| Compound | Space group | Case | Theory | E_vac − E_VBM [eV] |
|---|---|---|---|---|
| (111) AlO4P surface | Pbcn, #60 | - | ML-r²SCAN+rVV10 | 7.81 |
| BaAg2TiS4 | I222 | (011) surface, from the bulk band edges | ML-r²SCAN+rVV10 | 3.83 |